formula  symmetry  case  method  remark  (0/−1) defect level above the top of the valence band [eV]
Na4Np3PuS8  R-3m  S vacancy  ML-HSE06 hybrid DFT  further charges may be stable  1.67
Ag16Mg7CdGe8O32  I-4  Cd vacancy  ML-HSE06 hybrid DFT  further charges may be stable  0.64
MgAlF5  C2/c  Ti substituting for Al (Ti_Al)  ML-HSE06 hybrid DFT  further charges may be stable  8.01
NaVF6  C2/m  missing F atom (Va_F)  ML-r2SCAN with HSE06 band edges  further charges may be stable  5.43